These calculated values have been blurred a little, so none is exact.

Method: approximate DFT-r2SCAN; property: upper limit of the migration energy for three-dimensional diffusion; structure: As interstitial migration in monoclinic ZrO$_2$ (-1 charge state); value: 2.57 eV.
The approximate DFT-r2SCAN functional places the upper limit of the migration energy for three-dimensional diffusion for Ga interstitial migration in rhombohedral LiTaO$_3$ (+3 charge state) at 2.40 eV.
The approximate DFT-r2SCAN upper limit of the migration energy for three-dimensional diffusion for Be interstitial migration in α-quartz GeO$_2$ (+2 charge state) is 1.39 eV.
The value we adopt for the approximate DFT-r2SCAN upper limit of the migration energy for three-dimensional diffusion of migration of the Cl$_{O}$–Vac$_{O}$ pair in tetragonal SnO (+1 charge state) is about 2.81 eV.
Estimated upper limit of the migration energy for three-dimensional diffusion for Ar interstitial migration in tetragonal SnO (neutral) (remark: The lowest form's or the saddle's largest moves, in the smaller cell and then in HSE06, add up to over 0.8 Å, so HSE06's value is less sure) (approximate DFT-r2SCAN): 1.79 eV.
Turning to Br interstitial migration in α-quartz GeO$_2$ (-1 charge state), the approximate DFT-r2SCAN upper limit of the migration energy for three-dimensional diffusion amounts to 0.7 eV.
Entry for As interstitial migration in α-quartz SiO$_2$ (-1 charge state): approximate DFT-r2SCAN upper limit of the migration energy for three-dimensional diffusion = about 1.64 eV.
The upper limit of the migration energy within the (1 0 -1) plane for Ga migration by the vacancy mechanism in TiO2 (I41/amd, anatase, on Ti's site, paired with a vacancy of Ti, charge -5) (remark: The guest and the vacancy have formal charges of one sign, so they may repel, and be kept together only by the definition), according to approximate DFT-r2SCAN, is 2.1 eV.
For H interstitial migration in θ-Al$_2$O$_3$ (+1 charge state), the approximate DFT-r2SCAN upper limit of the migration energy within the (2 0 -1) plane is about 1.44 eV.
Approximate DFT-r2SCAN upper limit of the migration energy within the (0 1 0) plane for Co interstitial migration in polar orthorhombic HfO$_2$ (neutral, unpaired electrons: 1): about 2.2 eV.
For Na interstitial migration in zircon-type ZrSiO$_4$ (+1 charge state), we find the approximate DFT-r2SCAN upper limit of the migration energy for three-dimensional diffusion to be about 1.4 eV.
Approximate DFT-r2SCAN upper limit of the migration energy within the (1 0 0) plane for Zn interstitial migration in θ-Al$_2$O$_3$ (neutral): about 2.4 eV.
Modelling migration of the Mg$_{Hf}$–Vac$_{Hf}$ pair in polar orthorhombic HfO$_2$ (-6 charge state) (remark: The guest and the vacancy have formal charges of one sign, so they may repel, and be kept together only by the definition) with approximate DFT-r2SCAN, one finds that the upper limit of the migration energy within the (0 1 0) plane is about 2.55 eV.
The value we adopt for the approximate DFT-r2SCAN upper limit of the migration energy within the (1 0 0) plane of H interstitial migration in orthorhombic Si$_2$N$_2$O (+1 charge state) is about 1.38 eV.
